Machine-learning estimates, not calculations

ferroelectric orthorhombic HfO2, interstitial Cr next to interstitial Cu / ML-predicted HSE06 / binding energy when E_F lies at the conduction band's bottom: 0.1 eV
β-Si3N4, Al replacing a Si atom next to O substituting for N / ML-predicted HSE06 / binding energy with pair and constituents neutral: 4.84 eV
3C-SiC, Sb on Si's site next to Sn on C's site / ML-HSE06 / neutral complex dissociation energy: -0.32 eV
α-Al2O3, single Cu interstitial and Cl occupying one O site side by side / ML-estimated HSE06 / binding energy for Cl_O(+1) + Cu_i(-1) → Cl_O–Cu_i(0): 1.28 eV
wurtzite GaN, Cu_i-F_i pair / estimated HSE06 / binding energy (positive if they attract) (Fermi level at mid-gap): 0.92 eV
silicon, single B atom replacing Si immediately neighbouring substitutional La on the Si site / ML-HSE06 / binding energy for B_Si(-1) + La_Si(+1) → B_Si–La_Si(0): 1.1 eV
monoclinic ZrO2 (P21/c), one Cd atom in place of a host Zr atom and one Ga atom in place of a host Zr atom side by side / ML-predicted HSE06 / binding energy (positive if they attract) (Cd_Zr(-2) + Ga_Zr(-1) → Cd_Zr–Ga_Zr(-3)): -0.11 eV